Output of a DFT surrogate for possibly hypothetical materials (not calculations):

We ran ML-r2SCAN+rVV10 with HSE06 band edges on a Ta$_2$C(10$\bar{1}$0) (P$\bar{3}$m1)/BN(0001) (P6$_3$/mmc) Schottky contact (remark: this method failed a lab check) and found that its Schottky barrier to the valence band is 3.66 eV.
When Br3 C1 Th2 (C2/m) is calculated with ML-r2SCAN+rVV10, the E$_{coh}$ with spin-orbit coupling is 5.49 eV per atom.
When PrSmB2Se6 (P1) (at 300 K) is calculated with ML-r2SCAN, the median τ of heat-carrying phonons is 9.2 ps.
We ran ML-r2SCAN on Ca3 In3 Ni2 (C2/m) and found that its ρλ along the most favorable axis is 13.3 ×10⁻¹⁶ Ω m².
We ran ML-HSE06 with spin–orbit coupling on an In$_{0.375}$Ga$_{0.625}$As/In$_{0.6875}$Al$_{0.3125}$As$_{0.5}$P$_{0.5}$ heterostructure, strained to InP (001) and found that its estimated band gap of the second layer is 1.47 eV.
We ran ML-r2SCAN on Ge1 Hf2 Ir1 (Immm) and found that its volume-normalized absorption cross section of a small nanosphere in water (700–1350 nm) is 5.67 μm²/μm³.
We ran ML-r2SCAN on H1 Na3 Te1 (P$\bar{4}$3n) (at 300 K) and found that its median group speed of heat-conducting phonon modes is 1.96 km s⁻¹.
We ran ML-r2SCAN+rVV10 on a-Bi$_{0.7}$Al$_{0.24}$Mg$_{0.06}$O$_{0.327}$N$_{0.762}$ (remark: a learned potential made the glass) and found that its mean nearest-neighbour bond distance is 2.331 Å.